These calculated values have been blurred a little, so none is exact.

For an interfacial Al_Ge or Al_Si defect in the Si₀.₇₅Ge₀.₂₅/Si(110) heterostructure (1.19×10¹⁴ cm⁻²) (remark: the alloy is an ordered stand-in), approximate HSE gives the segregation energy (from the interior of Si0.75Ge0.25) as about 0.01 eV.
Result for the 2D heterostructure WSi₂N₄/MoₓW₁₋ₓS₂ (x = 0.25) (remark: this method failed a lab check: barrier for holes), approximate r²SCAN+rVV10 with HSE06 band edges level, hole barrier from the lower sheet into the upper: -0.14 eV.
We consider a pair made of Ti on the Hf site and Al on the Hf site in monoclinic HfO₂ (P2₁/c), for which the approximate HSE transition level above valence band (0/-1) is 1.0 eV.
The work of separation obtained with approximate r²SCAN+rVV10 for TiAl (101) on top of N-terminated Ti₃AlN (001) (antiperovskite structure) is 2.6 J/m².
Within the approximate r²SCAN approximation, the lowest energy found relative to the nearest pair (charge 0, 3.08 Å apart) for a pair made of Zn on the Al site and O on the N site in wurtzite AlN (P6₃mc) takes the value 0.67 eV.
[approximate r²SCAN+rVV10 with HSE06 band edges] The electron barrier from the lower sheet into the upper for the 2D heterostructure BiOBr/MgAl₂Se₄ is about -1.9 eV.
The approximate HSE number for the metastable transition level above valence band (-1/-2) of a pair made of an In-site vacancy and Si on the In site in bixbyite In₂O₃ (Ia3̄) is 1.4 eV.
